Estimates for ideal, clean interfaces

Compound & Functional & Remark & W_sep [J m-2] \\
\hline
Im-3m Nb(100) on Fm-3m ZrO2(110) & ML-estimated r2SCAN+rVV10 & this method failed a lab check: work of separation & 2.19 \\
Fm-3m PtSn2(110) on Pmn21 AgCd2GaS4(100) & ML-estimated r2SCAN+rVV10 & this method failed a lab check: work of separation & 0.63 \\
HfSiS(001) deposited on LaNi2(100) & ML-estimated r2SCAN+rVV10 & - & 1.89 \\
Os(0001) on Ta2O5(100) (B-type pentoxide structure) & ML-estimated r2SCAN+rVV10 & this method failed a lab check: a work of adhesion's change between two substrates & 1.3 \\
Sn(110) deposited on Ti2InN(0001) & ML-estimated r2SCAN+rVV10 & - & 3.24 \\
VH2(110) deposited on body-centered cubic W(100) & ML-estimated r2SCAN+rVV10 & - & 4.41 \\
VNi3(001) deposited on ZrMo2(110) & ML-estimated r2SCAN+rVV10 & - & 4.71 \\
Pd3S(001) deposited on TiW(111) [bcc (111)] & ML-estimated r2SCAN+rVV10 & - & 5.07 \\
TaGe2(10-10) deposited on PbS(110) & ML-estimated r2SCAN+rVV10 & this method failed a lab check: work of separation & 1.41 \\
Pm-3m PrHg(110) on Ia-3 Dy2O3(110) & ML-estimated r2SCAN+rVV10 & this method failed a lab check: work of separation & 1.87 \\
Ni2Ge(100) deposited on ZrPtGe(001) & ML-estimated r2SCAN+rVV10 & - & 3.17 \\
MnPt(110) deposited on tetragonal BaTiO3(110) & ML-estimated r2SCAN+rVV10 & this method failed a lab check: work of separation & 1.47 \\
Pm-3n V3Ge(100) on I4/m Nb5Se4(100) & ML-estimated r2SCAN+rVV10 & - & 2.43 \\
La(111) deposited on Ta3N5(110) (pseudobrookite structure) & ML-estimated r2SCAN+rVV10 & this method failed its lab check & 2.22 \\
LaZn5(0001) deposited on GdScO3(110) & ML-estimated r2SCAN+rVV10 & this method failed a lab check: work of separation & 1.54 \\
ZrPtGe(001) deposited on GeS2(001) & ML-estimated r2SCAN+rVV10 & this method failed a lab check: work of separation & 1.05 \\